Predictions of a model fitted to DFT (not first-principles results).

| crystal | space group | system | functional | remark | ionization potential [eV] |
|---|---|---|---|---|---|
| Al2O5Si(100) | Pnma, No. 62 | from the bulk band edges | ML-HSE06 | - | 10.1 |
| TlYTe2 | I4/mcm | (110) surface, from the bulk band edges | ML-HSE06 | - | 4.2 |
| lanthanum indate(110) | C2/c, No. 15 | from the bulk band edges | ML-r2SCAN | - | 5.6 |
| Al2(SeO3)3 | P63/m | (10-10) surface, from the bulk band edges | ML-HSE06 | - | 9.0 |
| C12H20O4(102) | P21, No. 4 | from the bulk band edges | ML-r2SCAN | - | 6.2 |
| KBiS2 | C2/c | (20-1) surface, from the bulk band edges | ML-HSE06 | - | 4.7 |
| AgF6Fr2(100) | I4/mmm, No. 139 | from the bulk band edges | ML-r2SCAN | - | 7.7 |
| BiNaNd2O6(100) | P21/c, No. 14 | from the bulk band edges | ML-r2SCAN | 4f levels left out | 5.4 |
| Co2Sb2Se6(0001) | R-3, No. 148 | from the bulk band edges | ML-r2SCAN+rVV10 | - | 4.9 |
| Ba2Sn3O8 | C2/m | (100) surface, from the bulk band edges | ML-HSE06 | - | 3.8 |
| CaFeO10P2Zn(001) | P-1, No. 2 | from the bulk band edges | ML-HSE06 | - | 8.0 |
| BrHOSn(012) | P21/c, No. 14 | from the bulk band edges | ML-HSE06 | - | 6.2 |
| BCuMg12S14(001) | P1, No. 1 | from the bulk band edges | ML-HSE06 | - | 6.1 |
| CaMg3N2F2 | I-4 | (110) surface, from the bulk band edges | ML-r2SCAN | - | 3.7 |
| Te(HCO2)3(01-12) | R3m, No. 160 | from the bulk band edges | ML-r2SCAN+U | - | 6.6 |
| BaMg2O7Ti2(132) | Imm2, No. 44 | from the bulk band edges | ML-HSE06 | - | 6.4 |